Within ML-r2SCANh, SbO(AsO4) [P41212] is found to have an electronic contribution to the dielectric constant of 3.11.
Lu2Nb3Mo2P3O24 [R-3] was studied in ML-r2SCAN and HSE06, where its electronic contribution to the dielectric constant equals 3.43.
V2Na(PO4)2 [C2/m, monoclinic] was studied in ML-HSE06, where its electronic contribution to the dielectric constant equals 3.10.
Within ML-PBEsol+U, the zirconium vanadium tungsten oxide ZrV3W2O12 [Cm, monoclinic] is found to have an electronic contribution to the dielectric constant of 7.14.
Within ML-r²SCAN, monoclinic yttrium oxide hydroxide is found to have an electronic contribution to the dielectric constant of 3.46.
SrPt(AsS4)2 [C2/m, monoclinic] was studied in ML-r²SCAN, where its electronic contribution to the dielectric constant equals 6.29.
the calcium ruthenium oxide Ca4Ru2O9 [P321, trigonal] was studied in ML-r2SCAN and HSE06, where its electronic contribution to the dielectric constant equals 4.37.
dipotassium telluride (K2Te) [P63/mmc, hexagonal] was studied in ML-r2SCAN and r2SCAN+rVV10, where its electronic contribution to the dielectric constant equals 3.89.